compound & symmetry & method & result \\
\hline
Nd4Gd6Si5F10 & P21/c, no. 14 & ML-r²SCAN and HSE06 & optical permittivity ε_opt 10.0 \\
CuZn2InS4 & I-42m & ML-DFT-r2SCAN & r2SCAN electronic dielectric constant 6.60 \\
Li3InSiSe5 & P21, no. 4 & ML-r²SCAN and r²SCAN+rVV10 & optical permittivity ε_opt 4.85 \\
ErSeAt & Pmmn & ML-DFT-HSE06 & optical permittivity ε_opt 5.31 \\
cesium magnesium sulfide Cs2MgS3 & P-1, no. 2 & ML-r²SCAN and r²SCAN+rVV10 & optical permittivity ε_opt 3.38 \\
Cs2WO2F4 & Cm, no. 8 & ML-DFT-HSE06 & optical permittivity ε_opt 2.43 \\
MgGe4Te5 & I4, no. 79 & ML-DFT-HSE06 & optical permittivity ε_opt 29.3 \\
As2TeS2 & Cc, no. 9 & ML-DFT-HSE06 & optical permittivity ε_opt 9.0 \\
strontium lanthanum iron oxide SrLa2Fe2O7 & I4mm, no. 107 & ML-DFT-HSE06 & optical permittivity ε_opt 4.85 \\
Na6Ti2Pd3W2O16 & P21/c & ML-DFT-HSE06 & optical permittivity ε_opt 4.93 \\
Cd2SrCaSb2O & Immm & ML-DFT-HSE06 & optical permittivity ε_opt 9.6 \\
LiSm2TeIrO8 & P-1 & ML-DFT-r2SCAN & r2SCAN electronic dielectric constant 4.83 \\